Estimates, from a fitted model

For each compound: ML-estimated highest zone-centre phonon frequency [cm⁻¹]; ML-estimated average volume per atom [Å³/atom]; ML-estimated shear modulus [GPa]; ML-estimated room-temperature thermal conductivity [W/(m K)]; ML-estimated bulk modulus [GPa]
BaSn(GeS<sub>3</sub>)<sub>3</sub> [P-6c2] is 440 25.2 16.7 0.87 34.5
PdCs₃I₅ is 170 47.7 4.34 0.58 9.9
Na<sub>2</sub>Y<sub>2</sub>Zr<sub>3</sub>O<sub>10</sub> is 760 13.17 73 2.46 129
TiGeO<sub>4</sub> is 860 10.06 97 4.97 215
Zn<sub>8</sub>Cl<sub>3</sub>O<sub>10</sub> is 770 14.64 23.9 2.62 69
Ga<sub>0.0327</sub>Fe<sub>1.0583</sub>Al<sub>1.908</sub>O<sub>4</sub> is 790 9.71 85 6.6 205
CsRb<sub>2</sub>InF<sub>6</sub> is 490 20.4 14.6 1.16 31.0
Sr<sub>8</sub>Si<sub>3</sub>Ge<sub>2</sub>N<sub>12</sub> is 960 15.12 49.0 2.52 106